glassy zirconium magnesium oxynitride (Mg/(Zr+Mg) = 0.07, N/(N+O) = 0.05); ML-r2SCAN+rVV10 (remark: a learned potential made the glass); Young modulus 141 GPa
2L-NbFeSe₄; ML-r2SCAN+rVV10 (remark: this method failed a lab check); interlayer separation energy 0.356 J m-2
amorphous Ta63Co29Si8 oxide; ML-r2SCAN with HSE06's shift (remark: a learned potential made the glass; this method failed a lab check); estimated Tauc-plot optical bandgap 4.53 eV
bilayer NbTe4I; ML-r2SCAN+rVV10 (remark: this method failed a lab check); interlayer separation energy 0.284 J m-2
amorphous Co22Fe34B25Ti19; ML-r2SCAN (remark: a learned potential made the glass); per-atom formation energy -0.15 eV/atom
Cu in Au at 850 K; ML-r2SCAN; ΔG_seg (bulk → GB) -0.16 eV
Mg₂₄MnSi₇O₄₀ in I-4m2, (116) surface; ML-r2SCAN; γ_surf 1.66 J m-2
Sc3CoC4 on AlGaN2(000-1); ML-r2SCAN; interfacial energy σ 0.01 J m-2
BaSnO₂Se in Cmcm, (131) surface, from the bulk band edges; ML-HSE06; ionization potential 5.60 eV
RbYS₂(10-14) [R-3m] contacted by ZrTe(10-11) [P-6m2]; ML-r2SCAN+rVV10 with HSE06 band edges (remark: this method failed a lab check); ΦBn 0.35 eV
glassy Hf₀.₇₂Si₀.₁₅Y₀.₁₃O₁.₉₄; ML-r2SCAN+rVV10 (remark: a learned potential made the glass); per-atom formation energy -3.64 eV/atom
B₂Cr₄O₉ in P6₃/mmc; ML-r2SCAN+U; electron effective mass 4.9 m0